Crystal, Symmetry, Functional, Smallest principal Drude plasma energy ħω_p [eV]
LaSr₄Te₆, Cmcm, ML-r2SCAN, 0.2